Calculated results with some random noise added

zinc-blende SiGe (F-43m), complex of substitutional B on the Ge sublattice and B at a Si site, an ordered alloy / approximate HSE06 (remark: B_Si(-1) can rearrange into a lower defect) / complex binding energy with E_F at mid-gap -0.92 eV
HfO2 (Pca21), substitutional Sr on the Hf sublattice beside N substituting for O / approximate HSE06 (remark: the host may rearrange around N_O–Sr_Hf(+5); N_O–Sr_Hf(+5) may not be converged; the host may rearrange around N_O(+5); N_O(+5) may not be converged) / binding energy (positive if they attract) (N_O(+5) + Sr_Hf(0) → N_O–Sr_Hf(+5)) 2.23 eV
Al2O3 (R-3c), +1 state of mobile interstitial H, corundum / approximate HSE06 / long-range migration barrier (in all three dimensions) 1.21 eV
α-quartz SiO2, vacant O site and F on the O sublattice on neighbouring sites / approximate HSE06 (remark: the host may rearrange around F_O(0)) / binding energy for all-neutral constituents 0.43 eV
wurtzite GaN, nearest-neighbor pair of a fluorine atom at an interstitial site and a missing gallium atom / approximate HSE06 (remark: v_Ga–F_i(-4) may not be converged; v_Ga–F_i can rearrange into a lower defect) / energy of the -2/-4 transition above the valence band top 2.76 eV